Estimates, from a fitted model

Columns: ML-estimated elastic constant C11 [gigapascals]; ML-estimated compression modulus [GPa]; ML-estimated thermal conductivity k [W/mK]
Ta<sub>2</sub>CuPb<sub>3</sub>S<sub>9</sub> = 71 44 0.67
FeV<sub>2</sub>Mn = 210 160 20
Sn<sub>0.68</sub>Ga<sub>0.32</sub> = 74 52 31
Mn<sub>0.99</sub>Mg<sub>0.01</sub>CO<sub>3</sub> = 220 110 4.0
Ta<sub>2</sub>EuBa<sub>3</sub>O<sub>9</sub> = 220 120 2.0
KCeO2 = 160 76 3.0
Cd<sub>0.55</sub>Zn<sub>0.45</sub>As<sub>2</sub> = 63 49 1.8
Be3PdS4 = 150 90 11
TlBrF<sub>4</sub> = 33 20 0.75
CuBrF = 55 23 2.5
Fe<sub>0.15</sub>Ni<sub>0.85</sub> = 250 180 110
Sn<sub>2</sub>Fe<sub>2</sub>Pr = 120 78 6.4
Ca<sub>0.8</sub>Ba<sub>0.2</sub>F<sub>2</sub> = 140 74 3.8
NaPSe<sub>2</sub> = 38 21 1.5
TaAs<sub>0.1245</sub>P<sub>0.7055</sub> = 340 200 10
Ce<sub>2</sub>Tb<sub>2</sub>S<sub>7</sub> (Fd-3m) = 130 80 1.2